ML estimates for possibly hypothetical materials (not first-principles results):

[ML-r2SCAN] Sc2IrCa9 in P4/mmm: Poisson's ratio (μ) = 0.275
[ML-r²SCAN+rVV10] VTeSe in P3m1, trigonal: Poisson's ratio (μ) = 0.269
[ML-r²SCAN+rVV10] CaSe2 in C2/c, monoclinic: Poisson's ratio (μ) = 0.285
[ML-r2SCAN] V3Rh4Al in Pm, monoclinic: Poisson's ratio (μ) = 0.316
[ML-r2SCAN] RbScP2O7 in P2_1/c, monoclinic: Poisson's ratio (μ) = 0.213
[ML-r2SCAN] Ta5Sc in Cmmm, orthorhombic: Poisson's ratio (μ) = 0.344
[ML-r2SCAN] Mg8Zn2Al in C2/m, monoclinic: Poisson's ratio (μ) = 0.292
[ML-r2SCAN] Ag3La in Pm-3m, cubic: Poisson's ratio (μ) = 0.384
[ML-r2SCAN] Sc3Cu2Si3 in Cmcm: Poisson's ratio (μ) = 0.232
[ML-r2SCAN] ordered Mg3Ge0.5Sn0.5 in P4/mmm, tetragonal: Poisson's ratio (μ) = 0.243
[ML-r2SCAN] Ni2PdS4 in Imma: Poisson's ratio (μ) = 0.318
[ML-r2SCAN] TlFeCr4Se4S4 in F-43m: Poisson's ratio (μ) = 0.305
[ML-r2SCAN] Sc2CuAu3 in P4mm: Poisson's ratio (μ) = 0.324
[ML-r2SCAN] Ni2Pt2Zn3 in C2/m: Poisson's ratio (μ) = 0.366
[ML-r²SCAN+U] Na3VP3O9Br in P2_13, cubic: Poisson's ratio (μ) = 0.272
[ML-r2SCAN] Y7Sc17TeSe22 in Pmm2: Poisson's ratio (μ) = 0.261
[ML-r2SCAN] NbCr3C2P2 in P3m1: Poisson's ratio (μ) = 0.203
[ML-r2SCAN] Ca3Ag2P4Pd8 in Immm, orthorhombic: Poisson's ratio (μ) = 0.356
[ML-r²SCAN+rVV10] La8Th4Mo6N3 in I4/mmm, tetragonal: Poisson's ratio (μ) = 0.295
[ML-r2SCAN] Tm2N2Te in C2/c: Poisson's ratio (μ) = 0.246
[ML-r2SCAN] MgSr3Au in Pm-3m, cubic: Poisson's ratio (μ) = 0.294
[ML-r2SCAN] LaBePO in R-3m: Poisson's ratio (μ) = 0.250
[ML-r2SCAN] MgSiO3 in Pm-3m, cubic: Poisson's ratio (μ) = 0.227
[ML-r2SCAN] CuPd3 in I4/mmm, tetragonal: Poisson's ratio (μ) = 0.368